Machine-learning estimates, not calculations

Hf5Ge3 (10-10) (P6_3/mcm) deposited on Ir2P (110) (Fm-3m) by ML-predicted r2SCAN+rVV10 → work per unit area to separate the interface into two free surfaces 4.52 J/m²
TiAl3 (101) (I4/mmm) deposited on LaRh2 (111) (Fd-3m) by ML-predicted r2SCAN+rVV10 → work per unit area to separate the interface into two free surfaces 3.33 J/m²
NiB (111) (Cmcm) deposited on V3B2 (110) (P4/mbm) by ML-predicted r2SCAN+rVV10 → work per unit area to separate the interface into two free surfaces 5.09 J/m²
P4/nmm LaOF(100) on Pnma CaZrO3(001) by ML-predicted r2SCAN+rVV10 → work per unit area to separate the interface into two free surfaces 1.26 J/m²
Ga (100) (Cmce) deposited on SiTe2 (0001) (P-3m1) by ML-predicted r2SCAN+rVV10 → work per unit area to separate the interface into two free surfaces 0.59 J/m²
Pm-3m KNiF3(100) on Pnma SrHfO3(010) by ML-predicted r2SCAN+rVV10 → work per unit area to separate the interface into two free surfaces 2.3 J/m²
LaInO3 (010)/Ce (111) interface by ML-predicted r2SCAN+rVV10 (remark: this method failed a lab check: a work of adhesion's change between two substrates) → reversible work per unit area to separate the interface into two free surfaces 3.84 J/m²
TiB (001) (Pnma) deposited on MgAg (111) (Pm-3m) by ML-predicted r2SCAN+rVV10 → work per unit area to separate the interface into two free surfaces 2.49 J/m²
Pa (101) (I4/mmm) deposited on FeRh (110) (Pm-3m) by ML-predicted r2SCAN+rVV10 → work per unit area to separate the interface into two free surfaces 4.05 J/m²
RuSi (110)/RuAl (110) interface by ML-predicted r2SCAN+rVV10 (remark: this method has passed no lab check, and failed one on pairs that react) → reversible work per unit area to separate the interface into two free surfaces 4.42 J/m²
R-3 CaSnO3(10-14) on P63/mmc LaSeF(10-12) by ML-predicted r2SCAN+rVV10 → work per unit area to separate the interface into two free surfaces 1.45 J/m²
BN (0001) (P6_3/mmc) deposited on OsP2 (010) (Pnnm) by ML-predicted r2SCAN+rVV10 → work per unit area to separate the interface into two free surfaces 0.34 J/m²
Si-terminated CoSi (111)/Ba (110) interface by ML-predicted r2SCAN+rVV10 (remark: this method has passed no lab check, and failed one on pairs that react) → reversible work per unit area to separate the interface into two free surfaces 2.5 J/m²
Mg (10-11) (P6_3/mmc) deposited on BaPd (111) (Cmcm) by ML-predicted r2SCAN+rVV10 → work per unit area to separate the interface into two free surfaces 1.47 J/m²
Al (111) (Fm-3m) deposited on InTe (110) (Fm-3m) by ML-predicted r2SCAN+rVV10 → work per unit area to separate the interface into two free surfaces 0.86 J/m²
TaGe2 (10-10) (P6_222) deposited on PbS (110) (Fm-3m) by ML-predicted r2SCAN+rVV10 (remark: this method failed a lab check: work of separation) → work per unit area to separate the interface into two free surfaces 1.41 J/m²
NbGa3 (001) (I4/mmm) deposited on Cu2MgSiS4 (010) (Pmn2_1) by ML-predicted r2SCAN+rVV10 (remark: this method failed a lab check: work of separation) → work per unit area to separate the interface into two free surfaces 1.14 J/m²
ZrGe2 (010) (Cmcm) deposited on AgInTe2 (110) (I-42d) by ML-predicted r2SCAN+rVV10 (remark: this method failed a lab check: work of separation) → work per unit area to separate the interface into two free surfaces 1.31 J/m²
HoMg (100) (Pm-3m) deposited on TaN (100) (Fm-3m) by ML-predicted r2SCAN+rVV10 → work per unit area to separate the interface into two free surfaces 2.45 J/m²
CuGaO2 (11-20) (R-3m) deposited on Bi2O2Te (101) (I4/mmm) by ML-predicted r2SCAN+rVV10 → work per unit area to separate the interface into two free surfaces 0.83 J/m²
Nb4AlC3 (0001) (P6_3/mmc) deposited on ZnO (10-10) (P6_3mc) by ML-predicted r2SCAN+rVV10 (remark: this method failed a lab check: work of separation) → work per unit area to separate the interface into two free surfaces 3.01 J/m²
Sr2Ge (001) (Pnma) deposited on Sr4P2O (110) (I4/mmm) by ML-predicted r2SCAN+rVV10 → work per unit area to separate the interface into two free surfaces 0.69 J/m²
Pnma NdGaO3(110) on P-3m1 Rb2PtC2(11-20) by ML-predicted r2SCAN+rVV10 → work per unit area to separate the interface into two free surfaces 1.31 J/m²
Na2O (111)/NiAl (110) interface by ML-predicted r2SCAN+rVV10 (remark: this method failed a lab check: a work of adhesion's change between two substrates) → reversible work per unit area to separate the interface into two free surfaces 0.6 J/m²
Cr2AlC (0001) (P6_3/mmc) deposited on Er2O2Se (0001) (P-3m1) by ML-predicted r2SCAN+rVV10 (remark: this method failed a lab check: work of separation) → work per unit area to separate the interface into two free surfaces 2.1 J/m²
Tb (10-10) (P6_3/mmc) deposited on Mg2Si (111) (Fm-3m) by ML-predicted r2SCAN+rVV10 (remark: this method failed a lab check: work of separation) → work per unit area to separate the interface into two free surfaces 1.7 J/m²
PtGe (011) (Pnma) deposited on MgS (100) (Fm-3m) by ML-predicted r2SCAN+rVV10 (remark: this method failed a lab check: work of separation) → work per unit area to separate the interface into two free surfaces 0.47 J/m²
Fm-3m Ag(111) on P3112 V6C5(0001) by ML-predicted r2SCAN+rVV10 → work per unit area to separate the interface into two free surfaces 2.78 J/m²
ScNi2 (100) (Fd-3m) deposited on NbIr (101) (P4/mmm) by ML-predicted r2SCAN+rVV10 → work per unit area to separate the interface into two free surfaces 4.21 J/m²
ScPt3 (110) (Pm-3m) deposited on PtCoO2 (01-12) (R-3m) by ML-predicted r2SCAN+rVV10 → work per unit area to separate the interface into two free surfaces 2.57 J/m²
Ca3Ti2O7 (100) (Cmc2_1) deposited on Ag2ZnSnS4 (001) (I-42m) by ML-predicted r2SCAN+rVV10 → work per unit area to separate the interface into two free surfaces 0.87 J/m²
Ir3Si4 (100) (Pnma) deposited on LaSeF (10-10) (P6_3/mmc) by ML-predicted r2SCAN+rVV10 (remark: this method failed a lab check: work of separation) → work per unit area to separate the interface into two free surfaces 0.82 J/m²